Properties predicted by machine learning (not simulated directly).

With ML-r2SCAN meta-GGA, we obtain for Mn<sub>2</sub>V<sub>9</sub>Zn<sub>6</sub>Ga (P4/mmm) a K<sub>0</sub> of 113 GPa.

Calculations on a (100) slab of Tl<sub>2</sub>Cd<sub>3</sub>Cl<sub>8</sub> (C2/m) with ML-r2SCAN+rVV10 yield an E<sub>vac</sub> − E<sub>VBM</sub> of 6.39 eV.